Formula  Theory  Remark  Valence band offset of the film with respect to the substrate [eV]
barium hexafluorotitanate (11-20) on KErTe2(0001), fit 2  ML-r²SCAN+rVV10 with HSE06 band edges  4f levels left out  -6.31
rubidium chloride (100) on hexagonal molybdenum ditelluride (0001)  ML-r²SCAN+rVV10 with HSE06 band edges  -  -2.11
tetraindium triselenide (010) on tin diselenide (0001), fit 2  ML-r²SCAN+rVV10 with HSE06 band edges  -  1.08
magnesium silicon nitride (100) on magnesium scandium sulfide (100)  ML-r²SCAN+rVV10 with HSE06 band edges  -  -0.08
lanthanum zirconate (110) on KSbTe2(0001) [R-3m]  ML-r²SCAN+rVV10 with HSE06 band edges  -  -3.12
lithium fluoride (100) on cadmium telluride (110)  ML-r²SCAN+rVV10 with HSE06 band edges  -  -4.24
yttrium borate (100) on tetragonal lead titanate (100)  ML-r²SCAN+rVV10 with HSE06 band edges  -  -1.15
strontium pyroborate (001) on Ca3BiN(100)  ML-r²SCAN+rVV10 with HSE06 band edges  -  -4.88
Amm2 KNbO3(010) on P63/mmc MoS2(0001)  ML-r²SCAN+rVV10 with HSE06 band edges  -  -2.03
BaAgSb(10-12) on strontium cyanamide (01-12)  ML-r²SCAN+rVV10 with HSE06 band edges  -  2.78
magnesium oxide (100) on copper indium sulfide (103)  ML-r²SCAN+rVV10 with HSE06 band edges  -  -1.32
P-3m1 SrMg2As2(10-11) on P42/mnm SnO2(100)  ML-r²SCAN+rVV10 with HSE06 band edges  -  3.28
bismuth silicon oxide (110) on copper tantalum sulfide (100)  ML-r²SCAN+rVV10 with HSE06 band edges  -  -0.88
P63mc AlN(10-10) on Pna21 CdP2(100)  ML-r²SCAN+rVV10 with HSE06 band edges  -  -1.80
copper aluminum diselenide (101) on rhombohedral alumina(11-23)  ML-r²SCAN+rVV10 with HSE06 band edges  -  3.39
P-4m2 InGaSb2(100) [zincblende (110)] on F-43m CdSe(110)  ML-r²SCAN+rVV10 with HSE06 band edges  -  1.43